All results below come from a machine-learned surrogate that estimates what the named method would give; none is a calculation or measurement. Some random noise has been added.

As for La (111) bonded to Ti2N (101) with fluorine at 3/4 monolayer coverage in between (remark: not checked against measurements), the relaxed work of separation with ML-DFT (r2SCAN) comes out at 1.6 J m⁻².
When the RuAl (110)/Hf-terminated SrHfO3 (101) interface after the addition of 1.3e15 nitrogen atoms per square centimetre (remark: not checked against measurements) is treated with ML-DFT (r2SCAN), the work of adhesion (energy per area to part the interface into relaxed surfaces, leaving the impurity where the energy is lower) is about 0.2 J m⁻².
The ML-DFT (r2SCAN) value of the interfacial work of separation (both surfaces relaxed, impurity retained by the one that binds it more strongly) for CuZn (110) on WSi2 (001) with 8.1 atoms/nm² of oxygen trapped beneath the film (remark: not checked against measurements) is 1.0 J m⁻².
The ML-DFT (r2SCAN) number for the interfacial work of separation of a film of Ni (111) on LiTaO3 (11-20) with sulfur impurities at 4.9e14 cm⁻² at the interface (remark: not checked against measurements) is 0.1 J m⁻².
For a system consisting of Pb (111)/Zr-terminated Zr2SnC (0001) with 4.4 atoms of manganese per square nanometre between film and substrate (remark: not checked against measurements), the ML-DFT (r2SCAN) relaxed adhesion energy (work per area to split the interface, minimized over which surface keeps the impurity) is 2.17 J m⁻².
Within ML-r²SCAN+rVV10, the work of adhesion (energy per area to part the interface into relaxed surfaces, leaving the impurity where the energy is lower) for the Pd (111)/ZnWO4 (010) junction incorporating 4.4 atoms/nm² of chlorine (remark: this method failed a lab check: a work of adhesion's change between two substrates) comes to about 0.34 J m⁻².
Using ML-r²SCAN+rVV10, we find that the relaxed adhesion energy (work per area to split the interface, minimized over which surface keeps the impurity) for the Cr (110)-on-NbB (111) interface carrying titanium at a dose of 8.1e14 cm^-2 (remark: this method has passed no lab check, and failed one on pairs that react) is about 3.4 J m⁻².
Density functional theory with ML-r²SCAN+rVV10 puts the relaxed separation work (lower of the values for leaving the impurity on the film or on the substrate) for an overlayer of Ca (111) on TiN (110) with hydrogen impurities at 5.0e14 cm⁻² at the buried interface (remark: this method has passed no lab check, and failed one on pairs that react) at about 2.92 J m⁻².
ML-r²SCAN+rVV10 puts the relaxed film-substrate work of separation for the Sc (0001)/W2C (111) stack with phosphorus impurities at 8.8e14 cm⁻² between the layers (remark: this method has passed no lab check, and failed one on pairs that react) at about 3.5 J m⁻².
Here the work of separation (relaxed, with the impurity staying on whichever surface gives the lower energy) for the Re (0001)/YVO4 (100) stack with 13.5 atoms of fluorine per square nanometre between the layers (remark: not checked against measurements) is given by ML-DFT (r2SCAN) as about 0.01 J m⁻².
In the case of the Au (001)-on-baddeleyite-structured HfO2 (-111) interface carrying manganese at a dose of 1.4e15 cm^-2 (remark: this method failed a lab check: a work of adhesion's change between two substrates), the relaxed adhesion energy (work per area to split the interface, minimized over which surface keeps the impurity) from ML-r²SCAN+rVV10 is 1.5 J m⁻².
Applied to the Ni (111)/BaF2 (111) interface after the addition of manganese at a coverage of 0.38 ML (remark: not checked against measurements), ML-DFT (r2SCAN) gives the work of separation (relaxed separated slabs minus the joined interface, per unit area, with the impurity on its preferred side) as about 0.84 J m⁻².
The relaxed separation work for the Ni (111)-on-rock salt-structured TaN (001) interface carrying fluorine at 12.5 atoms per nm² (remark: this method has passed no lab check, and failed one on pairs that react), according to ML-r²SCAN+rVV10, is about 0.94 J m⁻².
Using ML-r²SCAN+rVV10, we find that the impurity-modified work of separation for the Ir (001)/LiTaO3 (10-10) stack with aluminum impurities at 1.1e15 cm⁻² between the layers (remark: this method failed a lab check: a work of adhesion's change between two substrates) is about 1.9 J m⁻².
